compound	space group	case	functional	remark	result
RuLa2Si3 (0001) surface	P6/mmm, No. 191	-	ML-r²SCAN	-	surface energy 1.5 J/m²
Pd12CrSi3	P4/mmm, No. 123	-	ML-r²SCAN	-	plasma frequency 2.8 eV
Ca3ZnGa12Ag12	Immm	-	ML-r²SCAN	-	shear modulus 26 GPa
In0.3125Ga0.6875As0.4375P0.5625/GaAsP (P content 18.75%) heterojunction on a (001) AlAs substrate	-	-	ML-HSE06 + SOC	this method failed a lab check	electron barrier from the first layer into the second 0.1 eV
PbSnO3/LaAl0.5Sc0.5O3 heterojunction on a (001) SrTiO3 substrate	-	-	an ML model of a dielectric-dependent hybrid + SOC	this method failed a lab check	electron barrier from the first layer into the second 2.6 eV
DyScS3	Pnma	at 300 K	ML-r2SCAN+rVV10	-	isotopically pure lattice thermal conductivity 2.1 W/(m K)
perovskite RhLaO3	-	F_{i} center, under the most favorable growth conditions for the defect	ML-r2SCAN with HSE06 band edges	further charges may be stable	formation energy with Fermi level in mid gap 2.5 eV
SiGe (Ge content 90.625%)/In0.1875Al0.0625Ga0.75As heterojunction on a (001) GaAs substrate	-	-	ML-HSE06 + SOC	this method failed a lab check	hole barrier from the first layer into the second 0.5 eV